Approximate values from a learned model for possibly hypothetical materials

At the ML-DFT (r2SCAN) level, the point defect V_N[0] in Sr4HfN4 (space group C2/c, No. 15) (nitrogen chemical potential at its upper limit) shows a defect formation energy of 2.73 eV.

At the ML-r2SCAN+rVV10 level, the point defect V_S[0] in K2SnSe2S (space group C2/m, No. 12) (sulfur chemical potential at its upper limit) shows a defect formation energy of 1.78 eV.

According to ML-DFT (r2SCAN), the point defect V_Zn[0] in NbZn6Ni (space group Pmma, No. 51) (zinc chemical potential at its upper limit) has a defect formation energy of 1.13 eV.

According to ML-DFT (r2SCAN), the point defect V_N[0] in Ba2IrN (space group P4/mmm, No. 123) (nitrogen chemical potential at its upper limit) has a defect formation energy of 3.07 eV.

According to ML-r2SCAN+rVV10, a neutral Sb vacancy in C4H20FeN4Sb2 (space group C2/c) (Sb-rich) has a defect formation energy of 0.99 eV.

At the ML-DFT (r2SCAN) level, the point defect V_Ta[0] in Ta4Ni3 (space group P6/mmm, No. 191) (tantalum chemical potential at its upper limit) shows a defect formation energy of 2.78 eV.

According to ML-r2SCAN+rVV10, the point defect V_Te[0] in KIn9As8Te2 (space group I-4m2, No. 119) (tellurium chemical potential at its upper limit) has a defect formation energy of 1.99 eV.

At the ML-DFT (r2SCAN) level, the point defect V_N[0] in Al7C3N3 (space group P6_3mc, No. 186) (nitrogen chemical potential at its upper limit) shows a defect formation energy of 4.61 eV.

At the ML-DFT (r2SCAN) level, the point defect V_Sc[0] in ScIO4 (space group I4_1/amd, No. 141) (scandium chemical potential at its upper limit) shows a defect formation energy of 12.96 eV.

At the ML-DFT (r2SCAN) level, the point defect V_Al[0] in Bi2AlO5 (space group C2/c, No. 15) (aluminum chemical potential at its upper limit) shows a defect formation energy of 10.03 eV.

According to ML-DFT (r2SCAN), the point defect V_O[0] in ordered Mg0.5Zn0.5TiO3 (space group R3, No. 146) (oxygen chemical potential at its upper limit) has a defect formation energy of 5.66 eV.

According to ML-DFT (r2SCAN), the point defect V_H[0] in Rb2AuH3 (space group C2/c, No. 15) (hydrogen chemical potential at its upper limit) has a defect formation energy of 0.75 eV.